Values estimated by a neural network for materials that may not exist.

compound & space group & functional & plasma energy [eV] \\
\hline
Ga3Fe10Ir17 & Cmc21, #36 & ML-r2SCAN meta-GGA & 2.23 \\
NaAuIn3Sn & Cmcm, #63 & ML-r2SCAN meta-GGA & 4.77 \\